Output of a DFT surrogate for materials that may not exist (not first-principles results):

ML-DFT (r2SCAN) run on AuLaZn2 (space group F-43m) finished: K0 = 78 GPa
ML-DFT (r2SCAN) run on Bi4P9Sc6 (space group P-3m1), neutral bismuth vacancy defect (VBi), Bi-rich finished: E_form = 0.40 eV